Machine-learning estimates, not calculations

Pd(111) deposited on HfO₂(100) (polar orthorhombic hafnia type) by ML-r2SCAN+rVV10 (remark: this method failed a lab check: a work of adhesion's change between two substrates) => work of separation 1.3 J/m²
Sr(111) deposited on wolframite-type MgWO₄(1̄11) by ML-r2SCAN+rVV10 (remark: this method failed a lab check: a work of adhesion's change between two substrates) => work of separation 1.3 J/m²